Values estimated by a neural network for known or invented materials

V(110) on MgWO4(010) (wolframite structure) by ML-r2SCAN+rVV10 with HSE06 band edges -> Schottky barrier to the conduction band 0.55 eV
monoclinic Sn$_3$Ru$_2$Ca$_2$ (space group C2/m, #12) by ML-r²SCAN -> ħω_p 3.28 eV
a-Sb$_{44}$Te$_{16}$S$_{40}$ (at.%) by ML-r2SCAN with HSE06's shift (remark: a learned potential made the glass; this method failed a lab check) -> predicted Tauc optical gap 1.06 eV
triclinic C$_7$H$_5$CuN$_5$O$_3$ (space group P$\bar{1}$, #2) by ML-HSE06 -> predicted band gap 3.60 eV
TaON(100) [P2$_1$/c] covered by CsAuCl$_3$(100) [I4/mmm] by ML-r2SCAN+rVV10 with HSE06 band edges -> valence band offset of CsAuCl$_3$ with respect to TaON 0.98 eV
orthorhombic MnPb$_3$Cl$_8$ (space group C222, #21) by ML-HSE06 -> predicted band gap 3.94 eV
orthorhombic MoAcO$_3$ (space group Imma, #74) by ML-r2SCAN+U -> electron band mass 0.70 mₑ
hexagonal WC$_2$ (space group P6$_3$/mmc, #194) by ML-r2SCAN+D4 -> predicted band gap 0.00 eV